The dilute limit of Ti doping in tin (Sn) in I4₁/amd, no. 141 was studied in ML-DFT (r2SCAN), where its enthalpy of solution from the pure element equals 0.63 eV.